Output of a DFT surrogate (not simulated directly):

Formula, Method, Remark, Barrier height ΦBn [eV]
La2Sn5 on N-terminated diamond(110), ML-r2SCAN with HSE06 band edges, this method failed a lab check, 2.46
VNi2Ga contact to InGaP2(001), ML-r2SCAN with HSE06 band edges, this method failed a lab check, 0.69
PtGe contact to 4H-SiC(0001), ML-r2SCAN with HSE06 band edges, this method failed a lab check, 1.77
VPd3 contact to InAs(110), ML-r2SCAN with HSE06 band edges, this method failed a lab check, -0.37
Ti2In5 contact to 4H-SiC(000-1), ML-r2SCAN with HSE06 band edges, this method failed a lab check, 1.68
Be5Au contact to BeTe(001), ML-r2SCAN with HSE06 band edges, this method failed a lab check, 1.61
TaPt3 on AlSb(001), ML-r2SCAN with HSE06 band edges, this method failed a lab check, 1.02
Co2P contact to c-BN(001), ML-r2SCAN with HSE06 band edges, this method failed a lab check, 3.46